# Surrogate-model predictions for real and hypothetical materials

| Crystal | Functional | Remark | n-type SBH [eV] |
|---|---|---|---|
| HfPd3 contact to GaN(0001) | ML-r2SCAN with HSE06 band edges | this method failed a lab check | 1.1 |
| VNi2 contact to AlN(10-10) | ML-r2SCAN with HSE06 band edges | this method failed a lab check | 2.8 |
| WRh3 on ZnO(10-10) | ML-r2SCAN with HSE06 band edges | this method failed a lab check | 0.1 |
| TaB contact to AlN(000-1) | ML-r2SCAN with HSE06 band edges | this method failed a lab check | 1.9 |
| MgGa2 on F-terminated diamond(110) | ML-r2SCAN with HSE06 band edges | this method failed a lab check | 0.6 |
| PdSn3 contact to Ge(111) | ML-r2SCAN with HSE06 band edges | this method failed a lab check | 0.7 |
| WB contact to AlGaN2(000-1) | ML-r2SCAN with HSE06 band edges | this method failed a lab check | 1.3 |
| Mg2Au contact to BP(110) | ML-r2SCAN with HSE06 band edges | this method failed a lab check | 1.4 |
| VPd3 contact to Si(110) | ML-r2SCAN with HSE06 band edges | this method failed a lab check | 0.6 |
| Pt5Ga3 contact to 6H-SiC(000-1) | ML-r2SCAN with HSE06 band edges | this method failed a lab check | 0.9 |
| RhPb contact to SiGe(110) | ML-r2SCAN with HSE06 band edges | this method failed a lab check | 0.8 |
| ScRu contact to AlP(001) | ML-r2SCAN with HSE06 band edges | this method failed a lab check | 0.4 |
| CaAl2 on AlGaAs2(001) | ML-r2SCAN with HSE06 band edges | this method failed a lab check | 0.6 |
| PdGa5 on InAlAs2(001) | ML-r2SCAN with HSE06 band edges | this method failed a lab check | 0.6 |
| Ti3Sb on BAs(110) | ML-r2SCAN with HSE06 band edges | this method failed a lab check | 1.3 |
| TaSn2 contact to CdZnTe2(001) | ML-r2SCAN with HSE06 band edges | this method failed a lab check | 0.8 |
| V3Rh contact to Si(110) | ML-r2SCAN with HSE06 band edges | this method failed a lab check | 0.6 |
| Pt3Si contact to SiGe(001) | ML-r2SCAN with HSE06 band edges | this method failed a lab check | 0.8 |
| YNi contact to Ge(111) | ML-r2SCAN with HSE06 band edges | this method failed a lab check | 0.4 |
| V2Ga5 contact to Ga2AsSb(001) | ML-r2SCAN with HSE06 band edges | this method failed a lab check | 0.2 |
| TiPt3 contact to ZnO(10-10) | ML-r2SCAN with HSE06 band edges | this method failed a lab check | -0.1 |
| ZrPt3 on β-Ga2O3(001) | ML-r2SCAN with HSE06 band edges | this method failed a lab check | 0.4 |
| Hf2Ga on β-Ga2O3(100) | ML-r2SCAN with HSE06 band edges | this method failed a lab check | 0.1 |
| Au2Pb contact to SiGe(110) | ML-r2SCAN with HSE06 band edges | this method failed a lab check | 0.9 |
| Hf5Ga3 contact to GaP(001) | ML-r2SCAN with HSE06 band edges | this method failed a lab check | 1.0 |
| TiIr contact to ZnTe(110) | ML-r2SCAN with HSE06 band edges | this method failed a lab check | 1.0 |
| TaAl3 on c-BN(001) | ML-r2SCAN with HSE06 band edges | this method failed a lab check | 3.0 |
| RhSi contact to GaN(000-1) | ML-r2SCAN with HSE06 band edges | this method failed a lab check | 0.5 |
| ZrC contact to GaAs(110) | ML-r2SCAN with HSE06 band edges | this method failed a lab check | 0.5 |
| LaGe contact to GaN(000-1) | ML-r2SCAN with HSE06 band edges | this method failed a lab check | 1.1 |
| MgLa contact to SiGe(110) | ML-r2SCAN with HSE06 band edges | this method failed a lab check | 0.7 |
| LaZn4 contact to diamond(110) | ML-r2SCAN with HSE06 band edges | this method failed a lab check | 4.1 |